Estimated by a model fitted to DFT

When F at an interstitial site complexed with an O interstitial in low quartz (SiO2) is calculated with estimated DFT-HSE06 (remark: shallow levels aren't counted), the donor level (+/0) above E_v is 0.61 eV. When Al replacing Zn complexed with Ta replacing Zn in monoclinic InGaZnO4 in P2/m, No. 10 (an ordered alloy) is calculated with ML-estimated DFT-HSE06, the pair binding energy ((Al_Zn–Ta_Zn)^{••} from Al_Zn^{•} + Ta_Zn^{•}, energy released on pairing) is -0.26 eV. When interstitial Ga next to interstitial Ni in wurtzite GaN in P63mc is calculated with ML-predicted DFT-HSE06, the pair binding energy (E_F at the CBM, energy released on pairing) is 0.82 eV. When Si interstitial migration in tetragonal SnO (net charge +4) is calculated with ML-predicted DFT-r2SCAN, the migration barrier is 1.28 eV.